Surrogate-model predictions

Crystal; Method; Remark; Separation work [J/m2]
tetragonal NbPd₃(001)/rhombohedral Pd₂₀Te₇(01-12); estimated r2SCAN+rVV10; -; 3.82
hexagonal Be(10-10)/tetragonal Ba₂ZrO₄(001); estimated r2SCAN+rVV10; this method failed a lab check: work of separation; 1.08
rhombohedral LaCuO₂(01-12)/tetragonal GeO₂(100); estimated r2SCAN+rVV10; -; 0.57
tetragonal TmOI(001)/cubic AlP(100); estimated r2SCAN+rVV10; -; 0.49